We used a machine-learned model to estimate what the named method would give for every value below; these are not calculations or measurements. Some random noise has been added.

In estimated HSE06, the defect-pair binding energy associated with the defect formed when the C vacancy captures one Cr atom in an interstitial position in 3C-SiC (remark: all defects neutral) is 3.89 eV.
Entry for S on the Se sublattice adjacent to a single Cu adatom in monolayer WSe2: estimated HSE06 pair binding energy (neutral charge states, negative if unbound) = about 0.4 eV.
Modelling the first-neighbour pair formed by the Hf_i defect and one Hf atom in place of a host Cd atom in CdTe with estimated HSE06, one finds that the neutral-state binding energy is 1.1 eV.
We report the estimated r2SCAN bulk-to-interface segregation energy for Ga occupying one Si site at the junction of ZrIr3 and Si(111) (remark: an idealized interface) as -0.7 eV.
With the estimated HSE06 functional, the neutral-state binding energy for one H atom in an interstitial position with the S_i defect as its nearest neighbour in MgO works out to 4.1 eV.
With the estimated HSE06 functional, the pair binding strength (energy by which the neutral pair lies below its separate neutral constituents) for vanadium at an interstitial site directly beside one Mo atom in an interstitial position in zinc-blende GaAs works out to about 1.4 eV.
Estimated r2SCAN predicts the separation energy per unit area (after relaxation, impurity kept on the side that minimizes the energy) for YF3(001) (β-YF3 structure) coated with Sn(100), with F impurities at 5.7e14 cm⁻² at the boundary (remark: not checked against measurements) to be 0.88 J/m2.
Note on the As-on-Si substitution sitting between the Hf2Au (relaxed from COD 1510176) film and the Si(110) surface (remark: an idealized interface): solute segregation energy (energy with the dopant at its preferred interface site less that with it in the semiconductor) with estimated r2SCAN is about -1.5 eV.
We consider Be occupying one Ge site next to an extra Li atom between lattice sites in Ge (Fd-3m), for which the estimated HSE06 neutral complex binding energy is 1.71 eV.
The estimated HSE06 result for the complex binding energy (sum of the two neutral formation energies minus that of the neutral pair) of the C_O substitutional defect with an extra F atom between lattice sites as its nearest neighbour in bixbyite Y2O3 is about 0.88 eV.
For reference, the estimated r2SCAN+rVV10 relaxed work of separation for Au(111) bonded to MoN-ended MoN(11-20) (δ-MoN structure) with an amount of Mg equivalent to 0.50 ML in between (remark: this method has passed no lab check, and failed one on pairs that react) is 3.0 J/m2.
The estimated r2SCAN+rVV10 prediction for the work of separation (relaxed separated slabs minus the joined interface, per unit area, with the impurity on its preferred side) of an overlayer of CoAl(110) on ZrO2(-111) (baddeleyite structure) with N at a coverage of 0.54 ML at the buried interface (remark: this method failed a lab check: a work of adhesion's change between two substrates) is 1.9 J/m².
For Te on a host lattice site at the interface of Ge(110) with an overlayer of NiSi (MnP type) (remark: an idealized interface), the estimated r2SCAN interfacial segregation energy (energy at the preferred interface site, taking the semiconductor interior as zero) is about -2.5 eV.
The bulk-to-interface transfer energy (dopant energy at the best interface site minus that in the semiconductor) for P occupying one Ge site at the interface between amorphous La0.6Al0.4O1.5 and Ge(001) (remark: an idealized interface; a learned potential made the glass), according to estimated r2SCAN, is -1.90 eV.
According to estimated r2SCAN, the relaxed separation work (lower of the values for leaving the impurity on the film or on the substrate) for Pt(001) on zircon-type HfSiO4(100) with Cl at a dose of 6.8e14 cm^-2 where the two meet (remark: not checked against measurements) equals 0.01 J/m2.
The table lists the estimated r2SCAN+rVV10 relaxed separation work for an overlayer of Sb(0001) on AlN(11-20) (wurtzite structure) with an amount of Cl equivalent to 1.14 ML at the buried interface (remark: this method failed its lab check) as about 0.7 J/m².
With the estimated r2SCAN functional, the interfacial segregation energy (energy at the preferred interface site, taking the semiconductor interior as zero) for one W atom in an interstitial position at the interface between Ir2Si (Co2Si type) and Ge(111) (remark: an idealized interface) works out to about -3.2 eV.
Estimated r2SCAN best-site segregation energy (interface minus semiconductor interior) for a substitutional In atom at the interface of HfSi2 on Ge(110) (remark: an idealized interface): about -0.9 eV.
